A fitted model's guesses for known or invented materials:

With ML-RPBE, we obtain for the (010) surface plane of orthorhombic Mn<sub>4</sub>Te<sub>3</sub>S [Pmn2<sub>1</sub>] an E<sub>ad</sub> of H using RPBE of 1.0 eV.

Calculations on the (01-1) face of ScTaV3Te8 [P-1] with ML-RPBE yield an E<sub>ad</sub> of H using RPBE of 0.4 eV.

Calculations on the (110) surface plane of tetragonal CdBeGe<sub>2</sub>N<sub>4</sub> [I-4] with ML-RPBE yield an E<sub>ad</sub> of O using RPBE of 1.2 eV.

With ML-RPBE, we obtain for the (31-1) surface plane of monoclinic V<sub>2</sub>Nb<sub>2</sub>B<sub>3</sub> [C2/m] a RPBE adsorption energy of CH<sub>3</sub> of -0.1 eV.

Calculations on the (100) surface plane of tetragonal CoFe<sub>3</sub>B<sub>3</sub> [I4<sub>1</sub>/amd] with an ML model of the study of adsorption in HSE06+D4 (starting from r2SCAN's structures) yield an adsorption energy of oxygen from HSE06 with the D4 dispersion correction of -0.9 eV.

Calculations on the (001) surface plane of orthorhombic VMgLiO<sub>4</sub> [Imma] with an ML model of the study of adsorption in HSE06+D4 (starting from r2SCAN's structures) yield a HSE06-D4 adsorption energy of OH of 1.8 eV.

With ML-RPBE, we obtain for the (10-10) surface plane of hexagonal AcGaTi<sub>4</sub>N<sub>2</sub> [P-6m2] an E<sub>ad</sub> of H using RPBE of -0.6 eV.

With ML-RPBE, we obtain for the (0001) surface plane of trigonal SnIr<sub>3</sub>Ga<sub>2</sub> [P-3m1] an E<sub>ad</sub> of N using RPBE of 1.3 eV.

With ML-DFT-r2SCAN, we obtain for the (010) surface plane of orthorhombic DyY<sub>2</sub>As<sub>3</sub> [Pmn2<sub>1</sub>] a HCOO adsorption energy using the regularized-restored SCAN (r²SCAN) functional of -2.4 eV.

Calculations on the (114) surface of Nb4W4Mo3 [C2/m] with an ML model of the study of adsorption in HSE06+D4 (starting from r2SCAN's structures) yield an adsorption energy of oxygen from HSE06 with the D4 dispersion correction of -2.4 eV.

Calculations on the (113) surface of Ti4S3N [Amm2] with ML-DFT-r2SCAN yield a H adsorption energy (r2SCAN) of -1.0 eV.

Calculations on the (130) surface plane of orthorhombic MgSr<sub>2</sub>N<sub>2</sub> [Cmc2<sub>1</sub>] with ML-DFT-r2SCAN yield an O adsorption energy (r2SCAN) of -0.5 eV.